Estimated by a model fitted to DFT

When a pair made of a Li dopant on an In site and a missing In atom in bixbyite diindium trioxide in No. 206 is calculated with ML-estimated HSE06, the pair binding energy (positive = bound) for Fermi energy at mid-gap is 1.33 eV.
We ran ML-estimated HSE06 on a pair made of a Nb dopant on an In site and a Si dopant on an In site in zinc-blende indium monophosphide in No. 216 and found that its pair binding energy (positive = bound) for Fermi energy at mid-gap is -0.34 eV.
When Si on Hf's site next to interstitial Mn in monoclinic HfO2 in P21/c is calculated with surrogate HSE06 (remark: shallow levels aren't counted), the (−/2−) thermodynamic transition level below the conduction band edge is 0.51 eV.
When a pair made of a C dopant on a Sr site and a Na dopant on a Sr site in antiferrodistortive strontium titanium trioxide is calculated with ML-estimated HSE06, the pair binding energy (positive = bound) for neutral pair from neutral constituents is 1.96 eV.